## hexagonal Re(0001) on top of cubic PtP₂(110)
ML-r2SCAN+rVV10 results
remark: this method failed a lab check
W_sep: 3.80 J/m2

## ordered W₀.₅Mo₀.₅Se₀.₅S₁.₅ [P3m1, trigonal], at a temperature of 300 K
ML-r2SCAN+rVV10 results
lattice contribution to thermal conductivity in the isotopically pure limit: 92 W/mK